Estimates for ideal, clean interfaces

Crystal & Theory & Interfacial work of separation [J m-2] \\
\hline
xenon(110) (Fm-3m) on silver indium selenide (101) (I-42d) & ML-estimated r2SCAN+rVV10 & 0.18 \\